# Approximate values from a learned model for known or invented materials (not first-principles results)

Calculations on Bi6Ga (Cmcm, no. 63) with ML-DFT (r2SCAN) yield a C33 of 56 GPa. With ML-DFT (r2SCAN), we obtain for CdO7Ti3 (Cc, no. 9) a r²SCAN energy gap without spin-orbit interaction of 2.83 eV.